# Neural-network predictions for materials that may not exist

| Compound | Functional | Remark | Formation energy [eV/atom] |
|---|---|---|---|
| tantalum strontium oxide glass (Ta0.57Sr0.43O1.855) | ML-DFT (r2SCAN) | a learned potential made the glass | -3.1 |